Predictions of a model fitted to DFT for real and hypothetical materials

According to ML-DFT (r2SCAN), Re$_2$WZrN$_6$ (Amm2) has an estimated band gap of 0.04 eV.
At the ML-DFT (r2SCAN) level, AuSr$_2$Ba (R3m) shows an estimated band gap of 0.00 eV.